Please note that all values here are machine-learned estimates of the indicated method's results, not actual calculations or measurements. Some random noise has been added.

ML-predicted r2SCAN puts the dopant segregation energy (positive if the dopant prefers the semiconductor interior to every interface site) for interstitial Ni at the interface of Hf2Au on Si(110) (remark: an idealized interface) at about -2.1 eV.
Applied to interstitial Ta sitting between the Ga film and the SiGe(110) surface (remark: an idealized interface), ML-predicted r2SCAN gives the segregation energy (energy change on moving the dopant from inside the semiconductor to its most stable interface site) as -3.34 eV.
Based on ML-predicted r2SCAN, the dopant segregation energy (best interface site relative to the semiconductor interior, negative if the interface is preferred) for substitutional C at the interface of TiNiGa on Ge(110) (remark: an idealized interface) is estimated at -2.40 eV.
The short answer is that the ML-predicted r2SCAN segregation energy (energy change on moving the dopant from inside the semiconductor to its most stable interface site) for a single Co interstitial placed at the amorphous AlO1.29N0.14-on-Si(001) interface (remark: an idealized interface; a learned potential made the glass) is -0.3 eV.
ML-predicted r2SCAN predicts the dopant segregation energy (best interface site relative to the semiconductor interior, negative if the interface is preferred) for the Sn-on-Si substitution at the interface that SiGe(001) forms with CaGe (remark: an idealized interface) to be -0.3 eV.
Based on ML-predicted r2SCAN, the bulk-to-interface transfer energy (dopant energy at the best interface site minus that in the semiconductor) for an interstitial W atom at the interface of SiGe(001) with an overlayer of Os (remark: an idealized interface) is estimated at about -3.1 eV.
If you need the energy of segregation (dopant at the optimal interface site minus dopant in the semiconductor) for the Li_i defect at the interface of Ru on SiGe(001) (remark: an idealized interface), ML-predicted r2SCAN gives -0.7 eV.
The interface segregation energy (referenced to the dopant inside the semiconductor, negative if the best interface site attracts it) that ML-predicted r2SCAN assigns to substitutional As on the Si site at an interface site in the AuAl2/Si(001) stack (remark: an idealized interface) is -1.0 eV.
If you need the segregation energy (final minus initial energy as the dopant leaves the semiconductor interior for the best interface site) for substitutional Sn in the interfacial region of Hf5Ge3/Si(111) (remark: an idealized interface), ML-predicted r2SCAN gives -0.31 eV.
For the segregation energy (best interface site versus semiconductor bulk, negative values favour pile-up) of interstitial Na at the plane of contact between amorphous Si0.9Ge0.1O2 and Si(001) (remark: an idealized interface; a learned potential made the glass), ML-predicted r2SCAN yields about -4.7 eV.
The ML-predicted r2SCAN number for the segregation energy per atom (most stable interface position minus a position inside the semiconductor) of Nb at an interstitial site sitting between the Mo3Ge film and the Ge(111) surface (remark: an idealized interface) is about -3.0 eV.
What does ML-predicted r2SCAN give for the interfacial segregation energy (energy at the preferred interface site, taking the semiconductor interior as zero) of N on a host lattice site at the junction of PtGa2 (fluorite type) and Ge(111) (remark: an idealized interface)? -0.3 eV.
